Neural-network predictions for known or invented materials (not first-principles results):

YAsSe(111) [Pnma, no. 62] by ML-r²SCAN+rVV10 -> surface energy σ 0.93 J/m^2
NdNb3(PO4)6 [R3, no. 146] by ML-r²SCAN -> hole effective mass 15.3 mₑ
Sm6WO12 [R-3], (3-1-21) surface by ML-r²SCAN -> surface energy σ 1.07 J/m^2
pyrochlore terbium titanate, Zr_Tb by ML-HSE (remark: further charges may be stable; 4f levels left out) -> acceptor ionization energy (0/-) 3.97 eV
MgSnSiSe4 [P21/m] by ML-r²SCAN+rVV10 -> hole effective mass 0.72 mₑ
Mn2Si3S3 [R-3, no. 148] by ML-r²SCAN -> modulus of rigidity (G) 72 GPa
monolayer PbI2 in contact with Co(0001) by ML-r²SCAN+rVV10 -> rigid work of separation 0.59 J/m^2
amorphous Sr71Al20Mo9 oxynitride with 14% N by ML-r²SCAN with HSE06's shift (remark: a learned potential made the glass; this method failed a lab check) -> predicted E_Tauc 3.54 eV